However they are worded, all statements below give machine-learned estimates of the named method's results, not calculations or measurements. Some random noise has been added.

Checked the estimated HSE incremental interstitial binding energy for the Pt_i defect bound to the vacancy-centred In3V cluster in diamond-cubic Ge (Fd-3m) (remark: all defects neutral) and got about 2.41 eV.
Applied to the Br-H pair (Br_Ge–H_i) in α-Ge, estimated HSE gives the binding energy (positive if they attract) (between neutral defects) as about 1.7 eV.
Evaluating the work of separation (relaxed separated slabs minus the joined interface, per unit area, with the impurity on its preferred side) for rhodium(111)/monazite-type lanthanum phosphate (010) with B impurities at 9.3e14 cm⁻² between film and substrate (remark: not checked against measurements) with estimated r²SCAN gives about 0.4 J/m2.
Estimated relaxed separation work (lower of the values for leaving the impurity on the film or on the substrate) for a layer of silver(111) on a substrate of rock salt-type titanium nitride (110) with 0.60 ML of C sandwiched between them (remark: this method has passed no lab check, and failed one on pairs that react) (estimated r2SCAN+rVV10): 1.9 J/m2.
Turning to a selenium–manganese defect pair (Se_Te–Mn_i) in zincblende zinc telluride, the estimated HSE pair binding energy (positive means attraction) for neutral defects amounts to 0.3 eV.
With the estimated HSE functional, the binding energy (isolated defects minus complex) for neutral defects for vanadium on Ti's site next to interstitial Ru in anatase TiO2 (I41/amd) works out to about 0.93 eV.
For an extra O atom between lattice sites at the plane of contact between hafnium nitride and SiGe(110) (remark: an idealized interface), the best-site segregation energy at the estimated r²SCAN level of theory is about -2.4 eV.
According to estimated r²SCAN, the work of adhesion (energy per area to part the interface into relaxed surfaces, leaving the impurity where the energy is lower) for the platinum(001)/berlinite-type gallium phosphate (01-12) interface after the addition of 6.7 atoms of Al per square nanometre (remark: not checked against measurements) equals 1.0 J/m2.
For the segregation energy (best interface site versus semiconductor bulk, negative values favour pile-up) of Na at an interstitial site at an interface site in the Hf5Ge3 (Mn5Si3 type)/silicon(110) stack (remark: an idealized interface), estimated r²SCAN yields about -2.2 eV.
Using estimated r²SCAN, we find that the best-site segregation energy (interface minus semiconductor interior) for Te at a site normally held by Si at the junction of ErAu (relaxed from COD 1510124) and silicon(111) (remark: an idealized interface) is -1.9 eV.
The estimated r²SCAN value of the energy of segregation (dopant at the optimal interface site minus dopant in the semiconductor) for the Si_Ge substitutional defect at the junction of gold and germanium(110) (remark: an idealized interface) is about -0.4 eV.
